At the ML model of a dielectric-dependent hybrid with spin–orbit coupling level, a β-AlInₓGa₁₋ₓO₃ (x = 0.25)/β-AlGaO₃ heterostructure (substrate: β-Al₀.₇₅In₀.₂₅GaO₃(001)) (remark: this method failed a lab check) shows an electron barrier from the first layer into the second of 0.36 eV.

At the ML-r2SCAN+rVV10 level, ML WSSe (Se side down) contacted by Sb(0001) shows a unrelaxed work of separation of 0.25 J/m².